Rough figures, taken from calculations and perturbed at random.

For the 2D heterostructure MoSeTe/CdI2 (remark: this method failed a lab check: barrier for holes), the valence band offset ΔEv (positive if lower in MoSeTe) expected from approximate r²SCAN+rVV10 with HSE06 band edges is -1.82 eV.
Using approximate r²SCAN+rVV10 with HSE06 band edges, we find that the valence band offset ΔEv (positive if lower in BiClTe) for the 2D heterostructure BiClTe/HfS3 (remark: this method failed a lab check: barrier for holes) is about -0.4 eV.
For the 2D heterostructure WSTe/Mo0.5W0.5Se2 (remark: this method failed a lab check: barrier for holes), approximate r²SCAN+rVV10 with HSE06 band edges gives the valence band offset ΔEv (positive if lower in WSTe) as -1.0 eV.
When the 2D heterostructure PtTeS/HfSe2 (remark: this method failed a lab check: barrier for holes) is treated with approximate r²SCAN+rVV10 with HSE06 band edges, the valence band offset ΔEv (positive if lower in PtTeS) is 0.84 eV.
With approximate r²SCAN+rVV10 with HSE06 band edges, the valence band offset ΔEv (positive if lower in BiI3) for the 2D heterostructure BiI3/PtSeTe (remark: this method failed a lab check: barrier for holes) is 2.2 eV.
If approximate r²SCAN+rVV10 with HSE06 band edges is used for MgPSe3 on WSe2 (remark: this method failed a lab check: barrier for holes), the resulting valence band offset ΔEv (positive if lower in MgPSe3) is 1.41 eV.
Here the valence band offset ΔEv (positive if lower in SbI3) for the 2D heterostructure SbI3/MoSi2N4 (remark: this method failed a lab check: barrier for holes) is given by approximate r²SCAN+rVV10 with HSE06 band edges as about 0.76 eV.
